Surrogate-model predictions

1. TiN(100) [Fm-3m] on CaHCl(001) [P4/nmm]: ML-r²SCAN+rVV10 (remark: this method failed a lab check: work of separation) ideal work of separation 0.38 J/m^2
2. NdSb(100) [Fm-3m] on MgO(100) [Fm-3m]: ML-r²SCAN+rVV10 (remark: this method failed a lab check: work of separation) ideal work of separation 0.55 J/m^2
3. SmRh(110) [Pm-3m] on YB2(10-11) [P6/mmm]: ML-r²SCAN+rVV10 ideal work of separation 2.66 J/m^2
4. Fd-3m ZnAl2O4(110) on I-42d MgGeAs2(110): ML-r²SCAN+rVV10 ideal work of separation 1.21 J/m^2
5. YSi(111) [Cmcm] on Co2FeAl(110) [Fm-3m]: ML-r²SCAN+rVV10 ideal work of separation 2.82 J/m^2
6. BaNbO3(100) [Pm-3m] on AlNbO4(20-1) [C2/m]: ML-r²SCAN+rVV10 (remark: this method failed a lab check: work of separation) ideal work of separation 0.84 J/m^2
7. Pm-3m TmAu(100) on Cmc21 SrBi2Ta2O9(100): ML-r²SCAN+rVV10 (remark: this method failed a lab check: work of separation) ideal work of separation 3.41 J/m^2
8. NdMg2(111) [Fd-3m] on Pd(111) [Fm-3m]: ML-r²SCAN+rVV10 ideal work of separation 3.91 J/m^2
9. GeTe(100) [Fm-3m] on FeSi(100) [P213]: ML-r²SCAN+rVV10 ideal work of separation 2.18 J/m^2
10. NdTe(100) [Fm-3m] on Bi2Te2Se(0001) [R-3m]: ML-r²SCAN+rVV10 (remark: this method failed a lab check: work of separation) ideal work of separation 0.5 J/m^2
11. interface between Ir(001) and Ca-terminated CaSnO3(010) (orthorhombic perovskite type): ML-r²SCAN+rVV10 (remark: this method failed a lab check: a work of adhesion's change between two substrates) ideal work of separation 1.37 J/m^2
12. Pnma PdSi(101) on P213 PtAl(100): ML-r²SCAN+rVV10 ideal work of separation 2.46 J/m^2
13. interface between Ir(001) and N-terminated Ti3AlN(001) (antiperovskite type): ML-r²SCAN+rVV10 (remark: this method has passed no lab check, and failed one on pairs that react) ideal work of separation 5.05 J/m^2
14. Ni(111) on LiF(110) (rock salt structure): ML-r²SCAN+rVV10 (remark: this method failed a lab check: a work of adhesion's change between two substrates) ideal work of separation 0.65 J/m^2
15. Pm-3m TiIr3(111) on I4/mcm Pt3Ge(101): ML-r²SCAN+rVV10 ideal work of separation 4.69 J/m^2
16. Re(10-10) [P63/mmc] on Nb21S8(110) [I4/m]: ML-r²SCAN+rVV10 ideal work of separation 4.57 J/m^2
17. Pm-3m TmAu(100) on Immm RbO(013): ML-r²SCAN+rVV10 (remark: this method failed a lab check: work of separation) ideal work of separation 0.55 J/m^2
18. YSb(100) [Fm-3m] on Pd(100) [Fm-3m]: ML-r²SCAN+rVV10 ideal work of separation 2.89 J/m^2
19. P21/c MoO2(010) on Pm-3m VTc(111): ML-r²SCAN+rVV10 ideal work of separation 3.13 J/m^2
20. Os(10-11) [P63/mmc] on ThN(110) [Fm-3m]: ML-r²SCAN+rVV10 ideal work of separation 3.26 J/m^2
21. IrSi(011) [Pnma] on Hf2Si(101) [I4/mcm]: ML-r²SCAN+rVV10 ideal work of separation 3.52 J/m^2
22. KBr(100) [Fm-3m] on HfSiO4(110) [I41/amd]: ML-r²SCAN+rVV10 ideal work of separation 0.3 J/m^2
23. interface between Ni(001) and Si-terminated CoSi(111) (FeSi type): ML-r²SCAN+rVV10 (remark: this method has passed no lab check, and failed one on pairs that react) ideal work of separation 4.32 J/m^2
24. WC(10-10) [P-6m2] on RbCl(100) [Fm-3m]: ML-r²SCAN+rVV10 (remark: this method failed a lab check: work of separation) ideal work of separation 0.33 J/m^2
25. LaZn5(11-21) [P6/mmm] on TiAl3(101) [I4/mmm]: ML-r²SCAN+rVV10 ideal work of separation 2.72 J/m^2
26. Ti(10-11) [P63/mmc] on Sr3BiN(110) [Pm-3m]: ML-r²SCAN+rVV10 (remark: this method failed a lab check: work of separation) ideal work of separation 1.2 J/m^2
27. Zr(0001) [P63/mmc] on AlN(0001)A [P63mc]: ML-r²SCAN+rVV10 (remark: this method failed a lab check: work of separation) ideal work of separation 3.48 J/m^2
28. P63/mmc Ti2AlC(0001) on R-3m Sr3P2O8(01-12): ML-r²SCAN+rVV10 (remark: this method failed a lab check: work of separation) ideal work of separation 1.35 J/m^2
29. R-3m NaTmS2(0001) on Fddd Ag2SO4(111): ML-r²SCAN+rVV10 ideal work of separation 1.05 J/m^2
30. Al(111) on KCl(001) (rock salt structure): ML-r²SCAN+rVV10 (remark: this method failed a lab check: a work of adhesion's change between two substrates) ideal work of separation 0.28 J/m^2
31. TaAs(101) [I41md] on Mo2C(101) [Pbcn]: ML-r²SCAN+rVV10 ideal work of separation 4.02 J/m^2
32. ZnWO4(010) [P2/c] on PbCl2(001) [Pnma]: ML-r²SCAN+rVV10 ideal work of separation 0.4 J/m^2